Surrogate-model predictions

According to ML-predicted r2SCAN+rVV10, a film of C (0001) [P63/mmc] on ZnAs2 (100) [P21/c] (remark: this method failed a lab check: work of separation) has a work of separation of 0.26 J/m².